tetragonal ZrVSb (space group P4$_2$/mmc, no. 131), (001) facet; ML-r2SCAN meta-GGA; WF: 3.26 eV
Ti (space group P63/mmc), dilute Sn solute; ML-r2SCAN meta-GGA; solution energy E$_{sol}$ (elemental solute reference): -1.10 eV
monoclinic RbGa$_2$IrSe$_6$ (space group Pm, no. 6); ML-r2SCAN+rVV10; ΔE$_f$: -0.69 eV per atom
a-AlLuSnO$_x$ (Al:Lu:Sn = 49:35:16); ML-r2SCAN with HSE06's shift (remark: a learned potential made the glass; this method failed a lab check); predicted optical band gap E$_g$ from the Tauc plot: 4.32 eV